Surrogate-model predictions for possibly hypothetical materials (not calculations).

When InAsSe glass (atomic ratio In:As:Se = 8:48:44) is calculated with ML-r2SCAN+rVV10 (remark: a learned potential made the glass), the ΔEf is -0.09 eV/atom.